Learned estimates of DFT results for known or invented materials (not calculations).

ML-r²SCAN run on tetragonal LaMnGeH (space group #129), neutral vacancy on the lanthanum sublattice (VLa) finished: net moment change per monovacancy (ΔM_vac) = 0.022 μ_B
ML-r²SCAN run on monoclinic WPt₁₀Au₄ (space group #12), neutral vacancy on the gold sublattice (VAu) finished: net moment change per monovacancy (ΔM_vac) = 0.003 μ_B
ML-DFT-LDA run on rhombohedral Sc₇B₈N₂H₂ (space group #160), neutral vacancy on the nitrogen sublattice (VN) finished: net moment change per monovacancy (ΔM_vac) = 0.001 μ_B
ML-r2SCAN+rVV10 run on monoclinic Cs₅ScY₄Te₁₀ (space group #12), neutral vacancy on the tellurium sublattice (VTe) finished: net moment change per monovacancy (ΔM_vac) = 0.008 μ_B